Wherever a method is named below, the value is a machine-learned estimate of what it would give, not a calculation or measurement. Some random noise has been added.

We report the ML-estimated DFT-r2SCAN segregation energy (negative when the best interface site is more stable than a site inside the semiconductor) for the BaSi6 (relaxed from COD 8103027)/Si (100) heterointerface hosting the O_i defect (remark: an idealized interface) as -2.0 eV.
The ML-estimated DFT-r2SCAN data give the energy of segregation (dopant at the optimal interface site minus dopant in the semiconductor) for a substitutional As atom at the Ge (110) face beneath a layer of V3Ge (remark: an idealized interface) as -1.2 eV.
Property: interfacial dopant segregation energy; system: the PtTe2/Si (110) heterointerface hosting interstitial H (remark: an idealized interface); ML-estimated DFT-r2SCAN value: -1.5 eV.
The entry for a nearest-neighbor S_i–Mo_i pair in α-quartz germanium oxide (#152) records the ML-estimated DFT-HSE06 complex binding energy (energy released on pairing) for neutral defects as 4.3 eV.
The short answer is that the ML-estimated DFT-r2SCAN segregation energy (negative when the best interface site is more stable than a site inside the semiconductor) for the Ga (α-gallium)/Si (100) interface with one Sb atom in place of a host Si atom (remark: an idealized interface) is -1.2 eV.
For reference, the ML-estimated DFT-HSE06 pair binding energy for neutral defects (energy released on pairing) for Bi on S's site next to interstitial Ni in 2H-WS2 (P63/mmc) is about 1.32 eV.
